Learned estimates of DFT results for possibly hypothetical materials (not calculations)

With ML-r2SCAN with HSE06 band edges, we obtain for the SiGe(100)–niobium-tin interface (remark: this method failed a lab check) a hole barrier of 0.5 eV.
With ML-r2SCAN with HSE06 band edges, we obtain for the β-Ga2O3(100)–CaAu5 interface (remark: this method failed a lab check) a hole barrier of 4.0 eV.
Calculations on the InAlP2(110)–RhSb interface with ML-r2SCAN with HSE06 band edges (remark: this method failed a lab check) yield a hole barrier of 1.0 eV.
Calculations on the zinc sulfide (110)–YRh5 interface with ML-r2SCAN with HSE06 band edges (remark: this method failed a lab check) yield a hole barrier of 2.2 eV.
Calculations on ReB2 on InAs(110) with ML-r2SCAN with HSE06 band edges (remark: this method failed a lab check) yield a hole barrier of 0.9 eV.
With ML-r2SCAN with HSE06 band edges, we obtain for Hf5Si3 on 4H-SiC(0001) (remark: this method failed a lab check) a hole barrier of 2.2 eV.
With ML-r2SCAN with HSE06 band edges, we obtain for PtCoO2 on β-Ga2O3(-201) (remark: this method failed a lab check) a hole barrier of 2.7 eV.
Calculations on the 6H-SiC(0001)–tungsten digermanide interface with ML-r2SCAN with HSE06 band edges (remark: this method failed a lab check) yield a hole barrier of 1.7 eV.